a-W10Se40Te50 by ML-r2SCAN with HSE06's shift (remark: a learned potential made the glass; this method failed a lab check) => predicted optical band gap Eg from the Tauc plot 0.79 eV
AcCd2Ni2 in #139 by ML-r2SCAN meta-GGA => G 23.3 GPa
Rb2Ba2TaNbO8 in #4 by ML-r2SCAN meta-GGA => ε∞ (r2SCAN) 3.47
Ti2Pd3 contact to AlGaAs2(001) by ML-r2SCAN with HSE06 band edges (remark: this method failed a lab check) => Schottky barrier Φn 0.88 eV
Sm4Y3Cu2 in #10, Y and Sm on each other's sites, charge: 0 by ML-r2SCAN meta-GGA => energy required to interchange two atoms on nearby lattice sites 0.01 eV
ZnCuO2 in P-4m2 by ML-r2SCAN meta-GGA => effective mass (holes) 1.81 mₑ
La3AlO6 in #36, missing O atom by ML-DD-RSH-CAM (remark: further charges may be stable) => E(+/0) - E_VBM 5.71 eV
CaZn4 in #65, (010) surface plane by ML-r2SCAN meta-GGA => vacuum work function 3.58 eV
P41212 tellurium dioxide (101)/P21/c strontium pyroborate (101) interface by ML-r2SCAN+rVV10 with HSE06 band edges => valence band step from Sr2B2O5 to TeO2 0.12 eV
P-3m1 tantalum hemicarbide (10-10)/I4/mmm lead tetrafluoride (001) interface by ML-r2SCAN+rVV10 with HSE06 band edges (remark: this method failed a lab check) => Schottky barrier Φn -0.08 eV
Mn(H2PO4)2 in Cc by ML-r2SCAN+U (remark: without LO-TO splitting) => highest-frequency Γ mode without LO–TO splitting 3400 cm-1
scandium trialuminide (111)/lanthanum indate (100) interface by ML-r2SCAN+rVV10 with HSE06 band edges => Schottky barrier Φn 0.90 eV
amorphous 88B2O3-12Bi2O3 (mol%) by ML-r2SCAN+rVV10 (remark: a learned potential made the glass) => density ρ 3.05 g/cm³
NaTaS5 in P21/c, (001) surface, from the bulk band edges by ML-r2SCAN meta-GGA => valence band maximum below the vacuum level 5.33 eV
Sc5Ni3Sn2Pt3 in #11 by ML-r2SCAN meta-GGA => heat of formation -0.88 eV atom⁻¹
amorphous 52.9ZrO2-29.4HfO2-12.9Al2O3-4.7Ta2O5 (mol%) by ML-r2SCAN with HSE06's shift (remark: a learned potential made the glass; this method failed a lab check) => predicted optical band gap Eg from the Tauc plot 5.12 eV